Estimates for ideal, clean interfaces

compound  theory  remark  work of separation [J/m²]
P6/mmm LaGa2(10-12) on Pn-3m Cu2O(110)  ML-r2SCAN+rVV10  this method failed a lab check: work of separation  2.8